# Output of a DFT surrogate (not simulated directly)

compound, functional, remark, density (d) [g/cm^3]
a-In0.58Ge0.42O1.71, ML-r2SCAN+rVV10, a learned potential made the glass, 5.9
a-Hf0.85Nb0.09Si0.06Ox, ML-r2SCAN+rVV10, a learned potential made the glass, 8.6
amorphous Ni54Nb24P22, ML-r2SCAN, a learned potential made the glass, 8.0
amorphous Zn58Al29Sn13 oxide, ML-r2SCAN+rVV10, a learned potential made the glass, 5.0
a-Zr0.67Ta0.25Ba0.08O2.04, ML-r2SCAN+rVV10, a learned potential made the glass, 6.2
a-Hf0.75Y0.22Al0.03O1.88, ML-r2SCAN+rVV10, a learned potential made the glass, 8.5
a-Hf0.45Al0.26Si0.16Zr0.13O1.87, ML-r2SCAN+rVV10, a learned potential made the glass, 6.4
a-Se0.45Sb0.34Ga0.14Bi0.07, ML-r2SCAN+rVV10, a learned potential made the glass, 5.5
a-As0.46Te0.37Se0.17, ML-r2SCAN+rVV10, a learned potential made the glass, 5.1
a-Se0.78Te0.22, ML-r2SCAN+rVV10, a learned potential made the glass, 4.6
a-Al0.43W0.29Si0.28O2.08, ML-r2SCAN+rVV10, a learned potential made the glass, 3.8
amorphous Co37Si32Ta31 oxide, ML-r2SCAN+rVV10, a learned potential made the glass, 5.1
a-S0.4P0.38Ge0.22, ML-r2SCAN+rVV10, a learned potential made the glass, 2.9
amorphous Ti58Nb42, ML-r2SCAN, a learned potential made the glass, 6.2
amorphous hafnium silicon yttrium oxynitride (Hf0.41Si0.34Y0.25O1.12N0.503), ML-r2SCAN+rVV10, a learned potential made the glass, 6.4
Ca0.75Al0.15P0.1 metallic glass, ML-r2SCAN, a learned potential made the glass, 2.0